Formula, Symmetry, Method, Remark, Result
Rh8Si2Ge (2 0 1) surface, C2/m, ML-RPBE, -, adsorption energy of OH by RPBE 0.2 eV
FeI2 bilayer, -, ML-r2SCAN+rVV10, this method failed a lab check, work of separation 0.22 J/m²
GaNi3Pt2Au4 (0 0 1) surface, P4/nmm, ML-DFT (r2SCAN), -, work function 5.0 eV
hexagonal BeO(11-20) on tetragonal BaS3(001), -, ML-r2SCAN+rVV10 with HSE06 band edges, -, valence offset (film less substrate) -2.2 eV